Estimates for ideal, clean interfaces

{"formula": "Pd(111) on Ti2N(101) (anti-rutile structure)", "xc": "ML-r2SCAN+rVV10", "remark": "this method has passed no lab check, and failed one on pairs that react", "W_sep [J m-2]": 4.1}
{"formula": "Im-3m Ta(110) on I-42m Cu2ZnGeS4(001)", "xc": "ML-r2SCAN+rVV10", "remark": "this method failed a lab check: work of separation", "W_sep [J m-2]": 2.95}
{"formula": "fcc nickel (111)/hexagonal cadmium selenide (0001)A interface", "xc": "ML-r2SCAN+rVV10", "remark": "this method failed a lab check: work of separation", "W_sep [J m-2]": 1.7}
{"formula": "trigonal SrGeTeO6 (11-20)/tetragonal germanium dioxide (100) interface", "xc": "ML-r2SCAN+rVV10", "W_sep [J m-2]": 0.87}
{"formula": "hcp erbium (0001)/hexagonal niobium gallium carbide (10-10) interface", "xc": "ML-r2SCAN+rVV10", "W_sep [J m-2]": 2.66}
{"formula": "L10 NbIr (110)/hexagonal molybdenum mononitride (10-10) interface", "xc": "ML-r2SCAN+rVV10", "W_sep [J m-2]": 4.97}
{"formula": "hexagonal titanium diboride (0001)/tetragonal Y2BiO2 (103) interface", "xc": "ML-r2SCAN+rVV10", "W_sep [J m-2]": 2.8}
{"formula": "R-3c TeO3(01-12) on P42/nmc HfO2(001)", "xc": "ML-r2SCAN+rVV10", "W_sep [J m-2]": 2.24}
{"formula": "Ni(111) on Ta2Si(101) (CuAl2 structure)", "xc": "ML-r2SCAN+rVV10", "remark": "this method has passed no lab check, and failed one on pairs that react", "W_sep [J m-2]": 4.44}
{"formula": "Pnma CoB(001) on C2/c BiVO4(110)", "xc": "ML-r2SCAN+rVV10", "remark": "this method failed a lab check: work of separation", "W_sep [J m-2]": 1.53}
{"formula": "hexagonal vanadium diboride (10-12)/monoclinic tantalum diarsenide (20-1) interface", "xc": "ML-r2SCAN+rVV10", "W_sep [J m-2]": 3.03}
{"formula": "rhombohedral NaTmS2 (0001)/proustite silver thioarsenite (11-20) interface", "xc": "ML-r2SCAN+rVV10", "W_sep [J m-2]": 0.76}
{"formula": "tetragonal Mo3B2 (100)/orthorhombic Ti9Se2 (010) interface", "xc": "ML-r2SCAN+rVV10", "W_sep [J m-2]": 3.77}
{"formula": "hexagonal Hf5Al3N (10-10)/L12 ScRh3 (100) interface", "xc": "ML-r2SCAN+rVV10", "W_sep [J m-2]": 5.63}
{"formula": "silicon carbide (110) [F-43m]/chalcopyrite silver gallium telluride (101) interface", "xc": "ML-r2SCAN+rVV10", "W_sep [J m-2]": 0.99}
{"formula": "P6/mmm TaB2(0001) on P63mc ZnO(10-10)", "xc": "ML-r2SCAN+rVV10", "remark": "this method failed a lab check: work of separation", "W_sep [J m-2]": 3.29}
{"formula": "P-3m1 TiTe2(0001) on I4/mmm In(101)", "xc": "ML-r2SCAN+rVV10", "W_sep [J m-2]": 0.56}
{"formula": "Fd-3m HfMo2(110) on Ia-3 Dy2O3(110)", "xc": "ML-r2SCAN+rVV10", "remark": "this method failed a lab check: work of separation", "W_sep [J m-2]": 2.46}
{"formula": "Fm-3m Ni(111) on I4/mcm Hf2Si(211)", "xc": "ML-r2SCAN+rVV10", "W_sep [J m-2]": 4.36}
{"formula": "cubic thorium mononitride (100)/delafossite PtCoO2 (0001) interface", "xc": "ML-r2SCAN+rVV10", "W_sep [J m-2]": 5.3}
{"formula": "cubic ScPd3 (110)/orthorhombic calcium titanate (100) interface", "xc": "ML-r2SCAN+rVV10", "remark": "this method failed a lab check: work of separation", "W_sep [J m-2]": 2.02}
{"formula": "cubic LuPd (110)/hexagonal tantalum disilicide (0001) interface", "xc": "ML-r2SCAN+rVV10", "W_sep [J m-2]": 3.04}
{"formula": "cubic LaPd3 (100)/hexagonal PtSb (10-10) interface", "xc": "ML-r2SCAN+rVV10", "W_sep [J m-2]": 2.44}
{"formula": "CsCl-type TmTl (110)/C15 YNi2 (110) interface", "xc": "ML-r2SCAN+rVV10", "W_sep [J m-2]": 2.95}